ML-r2SCAN predicts that La2Ni3Si4Sn (P-4m2) has an electronic DOS g(E_F) of 0.35 per eV per atom.

ML-r²SCAN shifted to the HSE06 gap gives Be8C5Si (P-4m2) a limiting efficiency of a 0.5-micrometre-thick solar cell based on the direct absorption spectrum of 2 %.